Estimated by a model fitted to DFT

1. monoclinic ZrO2 in P21/c, Be on Zr's site next to F on O's site: surrogate DFT-HSE06 binding energy of the complex (energy released on pairing) for (Be_Zr-F_O)^{•} from Be_Zr^{×} + F_O^{•} 0.57 eV
2. ZnGaInO4 in P2/m, monoclinic, Nb_In–F_O, ordered arrangement of the alloy atoms: ML-predicted DFT-HSE06 binding energy of the complex (energy released on pairing) for EF at the VBM -0.61 eV
3. AlAs, Si_Al–Na_Al: ML-predicted DFT-HSE06 (remark: shallow levels aren't counted) (0/-) charge transition level above the VBM 0.47 eV
4. hexagonal La2O3, Sr_La–C_O: ML-estimated DFT-HSE06 binding energy of the complex (energy released on pairing) for EF at the CBM -0.49 eV
5. rutile SnO2 in P42/mnm, Mg on Sn's site next to a vacancy of Sn: ML-predicted DFT-HSE06 binding energy of the complex (energy released on pairing) for neutral defects 2.12 eV
6. Ge, Se_Ge–N_Ge: surrogate DFT-HSE06 binding energy of the complex (energy released on pairing) for EF at the CBM 1.97 eV
7. rhombohedral TaLiO3, diffusion of interstitial Al, charge state +1: estimated DFT-HSE06 migration barrier 1.44 eV
8. 2H-MoS2 in P63/mmc, vacancy of Mo next to interstitial Na: surrogate DFT-HSE06 binding energy of the complex (energy released on pairing) for neutral defects 2.04 eV
9. monoclinic HfO2 in P21/c, interstitial Cu next to interstitial H: estimated DFT-HSE06 binding energy of the complex (energy released on pairing) for neutral defects 3.17 eV
10. corundum (Al2O3), Co_i–Li_Al: estimated DFT-HSE06 (remark: shallow levels aren't counted) (3+/2+) charge transition level above the VBM 0.35 eV
11. cubic BAs, Be_i–F_As: estimated DFT-HSE06 (remark: shallow levels aren't counted) (-/2-) charge transition level above the VBM 1.69 eV
12. zinc-blende ZnS, diffusion of interstitial Ta, charge state +3: ML-DFT-HSE06 migration barrier 1.3 eV
13. wurtzite AlN in P63mc, As on Al's site next to Mn on Al's site: ML-predicted DFT-HSE06 binding energy of the complex (energy released on pairing) for neutral defects 1.72 eV
14. beta-Si3N4 in P63/m, hexagonal, S_N–B_Si: ML-predicted DFT-HSE06 binding energy of the complex (energy released on pairing) for (B_Si-S_N)′′ from B_Si′ + S_N′ 0.28 eV
15. tetragonal SrTiO3 in I4/mcm, N on O's site next to interstitial Fe: estimated DFT-HSE06 binding energy of the complex (energy released on pairing) for (N_O-Fe_i)′ from N_O′ + Fe_i^{×} 0.1 eV
16. cubic In2O3, vanadium at an interstitial site next to N at an interstitial site: ML-predicted DFT-HSE06 binding energy of the complex (energy released on pairing) for (N_i-vanadium_i)^{••} from N_i^{×} + vanadium_i^{••} 2.04 eV
17. diamond-cubic C, diffusion of interstitial Al, charge state 0: estimated DFT-r2SCAN migration barrier 1.26 eV
18. GaAs, N_i–Y_Ga: ML-DFT-HSE06 binding energy of the complex (energy released on pairing) for EF at the VBM 0.38 eV
19. InP in F-43m, S migration by the interstitial mechanism, zinc-blende, charge -2: ML-DFT-HSE06 migration barrier 1.15 eV
20. monoclinic Ga2O3, Mn_Ga–Cd_Ga: ML-estimated DFT-HSE06 binding energy of the complex (energy released on pairing) for (Cd_Ga-Mn_Ga)^{•} from Cd_Ga^{×} + Mn_Ga^{•} 0.68 eV
21. zircon-type ZrSiO4, diffusion of interstitial Br, charge state +1: ML-DFT-r2SCAN migration barrier 0.28 eV
22. ZnO, diffusion of interstitial Fe, charge state +3: ML-estimated DFT-r2SCAN migration barrier 0.86 eV
23. 4H-SiC, diffusion of interstitial Ca, charge state +2: surrogate DFT-r2SCAN migration barrier 2.42 eV
24. cubic Y2O3 in Ia-3, cubic, N_O–C_O: ML-estimated DFT-HSE06 (remark: shallow levels aren't counted) (7+/5+) charge transition level above the VBM 0.07 eV
25. orthorhombic NiSi, Ni-vacancy-assisted migration of Ni-site Se: ML-estimated DFT-r2SCAN migration barrier 2.31 eV
26. alpha-SnO in P4/nmm, tetragonal, Si_Sn–Ga_Sn: ML-predicted DFT-HSE06 binding energy of the complex (energy released on pairing) for neutral defects 0.12 eV
27. CdTe, Br_Te–Br_Te: ML-predicted DFT-HSE06 binding energy of the complex (energy released on pairing) for neutral defects -0.04 eV
28. ZrHfO4 in Pc, monoclinic, Mn_Hf–Al_Zr, ordered arrangement of the alloy atoms: ML-estimated DFT-HSE06 (remark: shallow levels aren't counted) (2+/+) charge transition level above the VBM 0.61 eV
29. CuAu-I ordered GaInAs2 in P-4m2, tetragonal, Na_In–Cl_As, ordered arrangement of the alloy atoms: estimated DFT-HSE06 binding energy of the complex (energy released on pairing) for neutral defects 2.87 eV
30. CaF2 in Fm-3m, cubic, Nb_Ca–Li_Ca: surrogate DFT-HSE06 binding energy of the complex (energy released on pairing) for EF at the CBM -0.35 eV
31. GaN, Vac_N–S_N: ML-DFT-HSE06 (remark: shallow levels aren't counted) (2+/+) charge transition level above the VBM 2.43 eV
32. sinoite (Si2N2O), Vac_N–Ba_Si: ML-DFT-HSE06 binding energy of the complex (energy released on pairing) for (Ba_Si-Vac_N)′′′ from Ba_Si′′ + Vac_N′ 0.5 eV